| compound | symmetry | method | Debye temperature [K] |
|---|---|---|---|
| AuBaInSr | Amm2, orthorhombic | ML-DFT (r2SCAN) | 128 |
| Mn7Si6Y4 | Im-3m, cubic | ML-DFT (r2SCAN) | 462 |